ML-r2SCAN on a learned potential's paths predicts that Y migration by the vacancy mechanism in Y6MoO12 in R-3 (charge: 3, path: the easiest) has an E_mig of 2.5 eV.
ML-r2SCAN meta-GGA gives ScAlB2As4 in P-1 (at a temperature of 300 K) a lattice thermal conductivity κl in the absence of isotopic disorder of 12 W/mK.